Estimates, from a fitted model

# ML-estimated bandgap [electronvolts]; ML-estimated atomic volume [Å³]; ML-estimated thermal conductivity [W m⁻¹ K⁻¹]; ML-estimated temperature of fusion [K]; ML-estimated linear thermal expansion coefficient [10⁻⁶ K⁻¹]
Al0.9Ga0.1As0.9Sb0.1, 1.91, 23.3, 13.6, 1600, 4.5
TlCu2TeS3, 1.00, 21.8, 0.77, 790, 14.4
KCu2BI2O3, 3.25, 22.1, 1.30, 930, 20.1
LaGeTe3, 0.78, 32.2, 0.66, 1200, 13.8
Sc0.6Yb0.4CuSr0.01O2, 3.24, 13.36, 4.02, 2100, 4.5
Gd3NiTeAs3O15, 4.10, 13.41, 2.09, 1500, 8.5
In2As2O7, 3.78, 13.95, 4.10, 1300, 8.7
CrO2(SeN)2, 1.63, 17.24, 3.13, 740, 16.9
BaFeSeN, 0.73, 22.1, 4.17, 1400, 12.2
LiCs0.7Rb1.3BiCl6 (C2/c, No. 15), 3.40, 29.8, 0.391, 750, 34.0
ScC4BrO10, 4.87, 16.41, 3.06, 810, 14.3
Tl0.2Cu2Hg0.8O4, 1.21, 11.48, 2.35, 1000, 10.9
RbYbZnO3, 3.72, 15.10, 3.08, 1800, 12.9
Al0.8B0.2N, 5.91, 9.71, 12.6, 2100, 4.7
BaSc2Se4, 1.74, 25.7, 1.54, 1700, 13.5
NaLi3As3P3O17, 5.82, 11.14, 2.83, 1000, 11.7
Hf3Ge5S16, 2.37, 23.1, 2.81, 1300, 10.0
Ba3GaS4O, 3.24, 25.1, 1.05, 1600, 15.2
LaBe2.4Zn0.6P3, 0.57, 16.74, 4.02, 1800, 10.6
K2CuCl4, 1.91, 26.9, 1.24, 670, 33.4
Yb2ZrPbO2F8, 4.43, 13.43, 1.48, 1500, 12.1
Tb(GaS2)3, 2.73, 21.4, 1.20, 1300, 10.5
RbAg2SbSe3 (P-1, No. 2), 1.73, 28.2, 0.266, 800, 23.8
YC1.2N0.8, 2.44, 14.36, 17.2, 2000, 9.3
K0.9Rb2.1GdAs2S8, 2.32, 28.5, 0.90, 920, 25.8
FFe, 3.46, 11.87, 7.3, 1300, 14.7
Sr2Sb1.96Bi0.04O7, 4.14, 13.43, 2.47, 1900, 9.5
SeMnSnS4, 1.47, 22.7, 1.46, 860, 13.4
Ba0.3Sr1.7CrReO6, 0.15, 12.32, 3.11, 2000, 8.9
Zn3Cu8GeSe8S, 1.35, 19.79, 1.41, 1200, 10.7
NaMg2O4, 4.24, 11.03, 4.23, 1400, 18.1
La(BiO3)3, 2.09, 14.43, 2.38, 1400, 8.6